Estimates, from a fitted model

Columns: ML-estimated static dielectric constant; ML-estimated polycrystalline bulk modulus [GPa]
La0.2Ca0.8MnO3 (Pnma): 31.2 181
K3HS0.1Te1.9O8: 8.2 41.5
AgSb0.59Nb0.41O3: 41.7 128
CsYS2: 10.7 46.1
LuCd2O4: 15.4 138
Rb7SrLu2Y15O30: 14.8 99
Lu0.93Eu0.07VO4: 10.6 143
Pb0.59Ni0.41TiO3: 64 120
Ba3LaNb3S12: 24.1 45.6
Ba2TaAlO6: 19.4 171
SrHf0.36Ti0.64O3: 95 160
BaLi2Ta2O7: 41.0 111
Rb6LiMn3Cl19: 6.9 14.6
Al0.95Sc0.05CrF6: 5.2 40.4
Sr3La2Si3O12 (Ia-3d): 12.6 112
ErZrTaO6: 24.4 168
Bi10O12(WO4)3: 59 70
Ba4ErB3O10: 11.6 77
Ca2Sc4Si4Se18Pd: 13.1 46.9
YMnSe3: 17.8 59
Gd2Mn2Se2O3: 22.6 82
La2MgMnO6: 22.7 150
Ba2Sc0.75In0.25TaLa0.036O6.054 (Fm-3m): 34.3 160
Cr4Y2O15: 7.9 39.8